Estimates, from a fitted model

# ML-estimated compression modulus [gigapascals]; ML-estimated Debye temperature [kelvin]
DySe₂ = 81, 241
RbMn₁.₈Hf₀.₂O₄ = 81, 357
TbP₆ = 61, 381
FeCoGeRh = 210, 353
CuWS₄ = 31.2, 224
TaSn = 124, 264
F₂ = 4.01, 157
Ir₄Ge₂O₉F₂ = 175, 336